At the ML-r²SCAN+rVV10 level, the (100) surface of LaYSe3 [Pnma] shows an ionization potential (IP) of 5.85 eV.
According to ML-r²SCAN+rVV10, the (110) facet of monoclinic Mg2RuCl6 [C2/m] has an ionization potential (IP) of 5.71 eV.